Rough figures, taken from calculations and perturbed at random.

Approximate HSE06 predicts the metastable transition level above valence band (-1/-2) for the Cu_i–Mg_Hf pair in monoclinic hafnium(IV) oxide (P2_1/c) to be 5.7 eV.
We report the approximate r2SCAN+rVV10 with HSE06 band edges electron barrier for monolayer MoSSe (S side down) on In(001) (remark: this method failed a lab check: a barrier's change between two contacts, against spectra) as -0.06 eV.
Applied to the H_i–F_O pair in tetragonal strontium titanium trioxide (I4/mcm) (remark: sensitive to the host's soft mode; the perfect host can distort, which the reference lacks), approximate HSE06 gives the binding energy (positive if they attract) (F_O(+1) + H_i(+1) → F_O–H_i(+2)) as -0.27 eV.
The entry for the Va_Se–Cl_Se pair in 2H-tungsten(IV) selenide (P6_3/mmc) records the approximate r2SCAN lowest energy found relative to the nearest pair (charge +1, 4.68 Å apart) as 0.26 eV.
The table lists the approximate HSE06 transition level below conduction band (0/-1) for Va_N in zinc-blende boron nitride (remark: v_N can rearrange into a lower defect) as 0.85 eV.
At the approximate HSE06 level, the transition level above valence band (-1/-3) for P_Si in HfSiO4 (hafnium(IV) silicate) (I4_1/amd) (remark: some electrons of P_Si(-3) may be the host's own) is 6.7 eV.
Modelling the Ge/Si(111) heterojunction with F incorporated interstitially at the interface (1.95×10¹⁴ per cm²) (remark: another sort of site lies lower) with approximate HSE06, one finds that the partition energy (inside Ge less inside Si) is 0.14 eV.
Using approximate HSE06, we find that the binding energy (positive if they attract) (between neutral defects) for the K_i–S_O pair in α-quartz silicon(IV) oxide (remark: the host may rearrange around S_O–K_i(0)) is about 1.0 eV.
Next is the N_O–Al_Si pair in alpha-quartz silicon(IV) oxide, where approximate HSE06 puts the binding energy (positive if they attract) (between neutral defects) at 1.4 eV.
In approximate r2SCAN, the migration barrier (in all three dimensions) associated with H hopping between interstitial positions in TaC (tantalum(IV) carbide) (Fm-3m, rock-salt) is 0.2 eV.
The entry for Va_S-mediated Cl_S diffusion in ZnS (zinc monosulfide) (F-43m, zinc-blende, 3+ charge state) (remark: The guest and the vacancy have formal charges of one sign, so they may repel, and be kept together only by the definition) records the approximate r2SCAN top of the highest hop in which the guest moves as 0.54 eV.
For a system consisting of K2PtS2(001) [Immm] deposited on SiC(100) [F-43m], the approximate r2SCAN+rVV10 with HSE06 band edges conduction offset (film less substrate) is about 1.0 eV.
Approximate r2SCAN+rVV10 puts the work of separation for the TiSb2(110) [I4/mcm]/Al(111) [Fm-3m] interface at about 1.67 J/m².
Note that the approximate HSE06 binding energy (positive if they attract) (Fermi level at the valence band's top) for the Sc_Al–Ga_Al pair in wurtzite aluminium nitride (P6_3mc) is about 0.22 eV.
If you need the hole barrier for ScRu on an In2AsP(110) substrate (remark: this method failed its lab check), approximate r2SCAN with HSE06 band edges gives about 0.71 eV.
